Sr2GaSiP (space group P21/m), C on P's site by ML-DD-RSH-CAM (remark: further charges may be stable) -> acceptor ionization energy (0/-1) 0.25 eV
Ba3Sr4O7 (space group Immm), potassium replacing barium by ML-DD-RSH-CAM (remark: further charges may be stable) -> acceptor ionization energy (0/-1) 1.40 eV
BeSiN2 (space group Pna21), Fe on Be's site by ML-r2SCAN with HSE06 band edges (remark: further charges may be stable) -> acceptor ionization energy (0/-1) 4.90 eV
Sr(SCN)2 (strontium thiocyanate) (space group C2/c), interstitial copper by ML-r2SCAN with HSE06 band edges (remark: further charges may be stable) -> acceptor ionization energy (0/-1) 3.65 eV
ordered Ba0.75Sr0.25O (space group Cmmm), potassium replacing barium by ML-r2SCAN with HSE06 band edges (remark: further charges may be stable) -> acceptor ionization energy (0/-1) 0.35 eV
RbI3 (space group Pnma), O on I's site by ML-r2SCAN+rVV10 with HSE06 band edges (remark: further charges may be stable) -> acceptor ionization energy (0/-1) 1.13 eV
SiO2 (silicon(IV) oxide) (space group I-42d), nitrogen replacing oxygen by ML-DD-RSH-CAM (remark: further charges may be stable) -> acceptor ionization energy (0/-1) 6.26 eV
Cu2CdGeTe3S (space group Cm), nitrogen replacing germanium by ML-HSE (remark: further charges may be stable) -> acceptor ionization energy (0/-1) 0.35 eV
K3Y3NpSe8 (space group R-3m), vacant yttrium site by ML-HSE (remark: further charges may be stable) -> acceptor ionization energy (0/-1) 0.82 eV
SrInSiO4F (space group C2/c), Pr on Sr's site by ML-r2SCAN with HSE06 band edges (remark: further charges may be stable; 4f levels left out) -> acceptor ionization energy (0/-1) 4.82 eV
SrY2O4 (space group Cmcm), Ni on Y's site by ML-HSE (remark: further charges may be stable) -> acceptor ionization energy (0/-1) 1.38 eV
In2Hf2O7 (space group Fd-3m), carbon replacing oxygen by ML-HSE (remark: further charges may be stable) -> acceptor ionization energy (0/-1) 2.44 eV